Formula	Space group	Case	Theory	Remark	Result
V₂MnRh₃ intermetallic	Cmmm, orthorhombic	-	ML-r²SCAN	-	estimated band gap 0.00 eV
Ti₂Au₈Zn intermetallic	P1, triclinic	-	ML-r²SCAN	-	estimated band gap 0.00 eV
Hf₀.₄₅Al₀.₂₅Zr₀.₁₈W₀.₁₂O₂ glass	-	-	ML-r²SCAN	a learned potential made the glass	ε(0) 16.2
amorphous As4Se93S3	-	-	ML-r2SCAN with HSE06's shift	a learned potential made the glass; this method failed a lab check	estimated Tauc gap energy ET 1.48 eV
Ba₀.₅Pb₀.₅ZrO₃/KTaO₃ heterojunction, pseudomorphic on LaAl₀.₂₅Sc₀.₇₅O₃(001)	-	-	an ML model of a dielectric-dependent hybrid + SOC	this method failed a lab check	barrier height for holes going from the first layer to the second layer 0.81 eV
Li2AgSbSe4	I-42m	-	ML-G0W0 with spin-orbit coupling	-	estimated band gap 1.86 eV
Zr₃Ag₄Ga₂ intermetallic	Cccm, orthorhombic	(010) facet	ML-r2SCAN+rVV10	-	surface energy γ 1.67 J m⁻²
Se₀.₆Sb₀.₂₈S₀.₁₂ glass	-	-	ML-r²SCAN	a learned potential made the glass	ε(0) 21.4
SrV₆O₁₁ (strontium vanadium oxide)	P6₃/mmc, hexagonal	-	ML-r²SCAN	-	room-temperature resistivity 125 uOhm cm
Sn₂ICl₃	Cmcm, orthorhombic	(110) facet, from the bulk band edges	ML-HSE	-	valence band maximum below the vacuum level 6.51 eV
orthorhombic Y₄C₅(010)/eulytite-type Bi₄Ge₃O₁₂(110) interface	-	-	ML-r2SCAN+rVV10 with HSE06 band edges	this method failed a lab check	electron Schottky barrier 1.40 eV
orthorhombic CsO(010)/tetragonal Cu₂CdSiTe₄(103) heterojunction	-	-	ML-r2SCAN+rVV10 with HSE06 band edges	-	barrier height for holes going from the film to the substrate -0.07 eV